| Crystal | Method | Grain-boundary segregation free energy ΔG_seg [eV] |
|---|---|---|
| Br in Al at 700 K | ML-DFT (r2SCAN) | -1.61 |